Output of a DFT surrogate for real and hypothetical materials (not simulated directly)

At the ML-r²SCAN level, SrIr2Si2 (I4/mmm, tetragonal) shows a plasma frequency of 4.14 eV.

According to ML-r²SCAN, CaScZn10 (Pmmm, orthorhombic) has a plasma frequency of 5.03 eV.

According to ML-r²SCAN, Mg6Al2Zn3Ga (P-42m) has a plasma frequency of 7.63 eV.

According to ML-r²SCAN, HfCoRu2C (P4/mmm, tetragonal) has a plasma frequency of 2.94 eV.

According to ML-r²SCAN, Tm3Cu3Sb7P5 (Pm-3m, cubic) has a plasma energy in r2SCAN of 3.65 eV.

At the ML-r²SCAN level, LaRh2Al2 (I4/mmm) shows a plasma frequency of 4.50 eV.

At the ML model of the bands' velocities (r²SCAN, with PBEsol's spin-orbit correction) level, LuGe2 (Cmcm) shows a plasma energy in r2SCAN of 5.51 eV.

At the ML-r²SCAN, from the Fermi surface level, Hf2NiGa3 (R-3m, rhombohedral) shows a mean plasma frequency of 3.57 eV.

At the ML-r²SCAN+rVV10, from the Fermi surface level, BeTe3 (Im-3m) shows a mean plasma frequency of 7.53 eV.

According to ML-r²SCAN, LuGa3CoCu2Pt12 (P4/nmm) has a plasma frequency of 3.85 eV.

According to ML-r²SCAN, W2Ga3Al4 (C2/m, monoclinic) has a plasma frequency of 3.21 eV.

According to ML-r²SCAN, Ba3BePt2O9 (C2/c, monoclinic) has a plasma frequency of 0.70 eV.

According to ML-r²SCAN, ScY3Pt4 (P-42m, tetragonal) has a plasma frequency of 5.22 eV.

According to ML-r²SCAN, from the Fermi surface, Al2RuO5 (P21/c, monoclinic) has a mean plasma frequency of 0.76 eV.

At the ML-r²SCAN+rVV10 level, Sr24GaNi3Pt4 (P422, tetragonal) shows a plasma frequency of 1.64 eV.

According to ML-r²SCAN+rVV10, Ba5P2 (C2/c) has a plasma frequency of 0.86 eV.

According to ML-r²SCAN, Ba2Sr3Zn2 (Cmmm, orthorhombic) has a plasma frequency of 2.48 eV.

At the ML-r²SCAN level, Mg42In3NiRh2 (P4/m, tetragonal) shows a plasma frequency of 4.47 eV.

At the ML-r²SCAN level, La2AgGa4Al3 (P-4m2, tetragonal) shows a plasma frequency of 3.26 eV.

According to ML-r²SCAN, Cu4SnGeSe2S4 (Imm2) has a plasma frequency of 0.62 eV.

At the ML-r²SCAN level, SrLa2MgRh (P4/mmm, tetragonal) shows a plasma frequency of 2.98 eV.

At the ML-r²SCAN level, Sc4Ag2GaAl (P4/mmm) shows a plasma frequency of 3.44 eV.

According to ML-r²SCAN, BaAg2AuZn (Imm2) has a plasma frequency of 4.85 eV.

According to ML-r²SCAN, Mg2InH (P4/nmm) has a plasma frequency of 6.27 eV.

At the ML-r²SCAN level, Ca6La3Mg2Sc (I4/mmm, tetragonal) shows a plasma frequency of 1.82 eV.

At the ML-r²SCAN level, ScMg2Rh (I4/mmm, tetragonal) shows a plasma frequency of 4.55 eV.

At the ML-r²SCAN level, Sr2Pd6Ge3 (P-62m, hexagonal) shows a plasma frequency of 3.27 eV.

At the ML-r²SCAN level, ZrFe2P2 (P-3m1, trigonal) shows a plasma frequency of 2.63 eV.

According to ML-r²SCAN, CrMn3Rh12 (P4/mmm, tetragonal) has a plasma frequency of 4.67 eV.

At the ML-r²SCAN level, LuAl3Be4Ge4 (Fmm2, orthorhombic) shows a plasma energy in r2SCAN of 5.12 eV.

At the ML-r²SCAN level, SrRu6Bi4 (P3m1, trigonal) shows a plasma frequency of 2.57 eV.

According to ML-r²SCAN, MgZr3Ti2 (P4/mmm, tetragonal) has a plasma frequency of 2.60 eV.